Calculated results with some random noise added

## gallium monoarsenide, v$_{Ga}$-N$_{As}$ complex
approximate HSE results
(−1/−2) double acceptor level above the valence band: 0.27 eV

## HfO2 (Pca21), C on O's site next to Ta on Hf's site
approximate HSE results
(−1/−3) transition level above the valence band: 5.12 eV

## diamond cubic Si (Fd-3m), Ge on Si's site next to interstitial Cl
approximate HSE results
remark: at or just beyond a band edge in HSE06
(0/−1) acceptor level above the valence band: 0.96 eV

## 4H-carborundum, F$_{C}$-Al$_{Si}$ complex
approximate HSE results
(+2/0) transition level above the valence band: 1.92 eV